Formula, Method, Remark, "Conduction band offset (CBO, barrier for electrons) [eV]"
Ga₀.₇Si₀.₃O₁.₂N₀.₃ on a ML MoS₂ substrate, ML-r2SCAN with hybrid band edges, a learned potential made the glass; this method failed a lab check, 0.76